Estimates, from a fitted model

Thanks — so monoclinic TaLaSr2O6 (space group C2/m) has an ML-estimated band-gap energy of 4.74 eV, right?
Thanks — so CdSrSiSe4 has an ML-estimated band-gap energy of 2.74 eV, right?
Thanks — so Mn4O3 has an ML-estimated band-gap energy of 2.61 eV, right?
Thanks — so Ni0.3Mg0.7O has an ML-estimated band-gap energy of 4.52 eV, right?
Thanks — so CdSn2Ge6N6 has an ML-estimated band-gap energy of 0.77 eV, right?
Thanks — so Tl2NdP2S7 has an ML-estimated band-gap energy of 2.60 eV, right?
Thanks — so Mn0.5Sn0.5Bi2Te4 has an ML-estimated band-gap energy of 0.16 eV, right?
Thanks — so Sn0.75Ge0.25Se has an ML-estimated band-gap energy of 1.30 eV, right?